Machine-learning estimates, not calculations

cubic CoS₂(100)/tetragonal ZnSnP₂(100) by ML-estimated r²SCAN+rVV10 (remark: this method failed a lab check: work of separation) → ideal work of separation (W_sep) 1 J/m2
Fm-3m Th(100) on Pnma Ni2Si(100) by ML-estimated r²SCAN+rVV10 → ideal work of separation (W_sep) 4 J/m2
orthorhombic YGe₃(010)/monoclinic Ca₃WO₆(001) by ML-estimated r²SCAN+rVV10 (remark: this method failed a lab check: work of separation) → ideal work of separation (W_sep) 2.2 J/m2
orthorhombic Cu₃Al(021)/tetragonal Ni₂B(110) by ML-estimated r²SCAN+rVV10 → ideal work of separation (W_sep) 3.8 J/m2
rhombohedral NaLuS₂(101̄4)/cubic Si(110) by ML-estimated r²SCAN+rVV10 → ideal work of separation (W_sep) 0.8 J/m2
orthorhombic Cu₂MgSiSe₄(010)/tetragonal AgGaS₂(101) by ML-estimated r²SCAN+rVV10 → ideal work of separation (W_sep) 0.4 J/m2
orthorhombic ZrSi₂(010)/tetragonal CuAl₂(211) by ML-estimated r²SCAN+rVV10 → ideal work of separation (W_sep) 3.1 J/m2
Pm-3m YbHg(110) on P6/mmm YbSi2(11-20) by ML-estimated r²SCAN+rVV10 → ideal work of separation (W_sep) 1.8 J/m2
hexagonal Zr₅Si₃(101̄0)/cubic Pt(100) by ML-estimated r²SCAN+rVV10 → ideal work of separation (W_sep) 5.8 J/m2
cubic Cs(110)/orthorhombic OsP₂(010) by ML-estimated r²SCAN+rVV10 (remark: this method failed a lab check: work of separation) → ideal work of separation (W_sep) 1.2 J/m2
cubic LaPt₂(110)/hexagonal MgTe(112̄0) by ML-estimated r²SCAN+rVV10 (remark: this method failed a lab check: work of separation) → ideal work of separation (W_sep) 1.3 J/m2
Os(0001) deposited on KCl(110) by ML-estimated r²SCAN+rVV10 (remark: this method failed a lab check: a work of adhesion's change between two substrates) → separation work 0.6 J/m2